Learned estimates of DFT results (not calculations)

NdAu₂S₄O₁₆ (C2/m, No. 12) by ML-r2SCAN meta-GGA → mean electron mass 8.2 m_e
La₃Ti/amorphous HfO₂ interface by ML-r2SCAN meta-GGA (remark: a learned potential made the glass) → unrelaxed work of separation 3.28 J/m²
InAl₃ (P3m1, No. 156) by ML-DFT-LDA → bulk modulus 75 GPa
Os(0001) on YVO4(100) (zircon structure) by ML-r2SCAN+rVV10 with HSE06 band edges → electron barrier 0.59 eV
KSrGd3BiTeO10 (C2/m) by ML-r2SCAN, without spin-orbit coupling, over all directions → mean electron mass 1.39 m_e
crystalline Ta₃HfC₄/amorphous Al₂O₃ interface, with 2 O/nm² at the interface by ML-r2SCAN meta-GGA (remark: a learned potential made the glass; this method failed a lab check) → effective work function 4.95 eV
a-Zn₀.₅₆Sn₀.₂₈W₀.₁₆O₁.₆ by ML-r2SCAN+rVV10 (remark: a learned potential made the glass) → Young's modulus 93 GPa
CaScBi (P4/nmm) by ML-r2SCAN+rVV10 → energy of formation -0.79 eV/atom
a-Si₀.₄₈B₀.₂₆Ba₀.₂₆O₁.₆₁ by ML-r2SCAN+rVV10 (remark: a learned potential made the glass) → density 3.33 g/cm³
CoAlSc₃Y₃C₆ (P2/m, No. 10) by ML-r2SCAN+D4 → predicted band gap 0.00 eV
Sr4CaZr5O15 (P4/m) by ML-HSE06 hybrid DFT → predicted band gap 5.02 eV
Pnma Sb2S3(101) on R-3m RbErS2(10-11) by ML-r2SCAN+rVV10 with HSE06 band edges (remark: 4f levels left out) → valence offset (film less substrate) 0.30 eV
WZr (Fd3̄m, No. 227), V_Zr migration, path: the easiest by ML-r2SCAN on a learned potential's paths → migration barrier 0.58 eV
F4̄3m HfPdSn(100)/Pm3̄m CoAl(110) stack by ML-r2SCAN+rVV10 (remark: this method failed a lab check) → work of separation 2.98 J/m²
DyTa10C8 (Ama2) by ML-r2SCAN meta-GGA → plasma frequency 2.55 eV
TiAl-terminated Ti₃AlC(111)/Ag(001) interface by ML-r2SCAN+rVV10 (remark: this method failed a lab check) → work of separation 2.93 J/m²